ML estimates (not simulated directly).

[ML-r2SCAN] Na2MgBr4 (Pbam), (010) surface: estimated gap at face = 4.5 eV
[ML-r2SCAN+rVV10] triclinic Cl3H6Lu2O6Y (P-1, No. 2): vibrational free energy (298 K) = 111 meV/atom
[ML-r2SCAN] rhombohedral Fe8ScTa3 (R3m, No. 160): states at the Fermi level = 0.8 per eV per atom
[ML-r2SCAN] tetragonal Ga4La2PdRh3 (P-4m2, No. 115): interband ε2 (2 eV) = 16
[ML-r2SCAN with HSE06 band edges] Ca5Si2N6 (C2/m), S on N's site, in the growth that favours it most (remark: further charges may be stable): formation energy with Fermi level at valence band top (charge +1) = 0.2 eV
[ML-r2SCAN+U] Sr3LaP2O8 (Amm2): universal anisotropy index = 0.3
[ML-r2SCAN] tetragonal O4ReSr2 (P42/mbc, No. 135): largest atomic moment = 1.2 μB
[ML-r2SCAN+rVV10] TaN(10-10) [P-6m2] on top of TiSi(110), lattice match 3: contact potential = 1.3 eV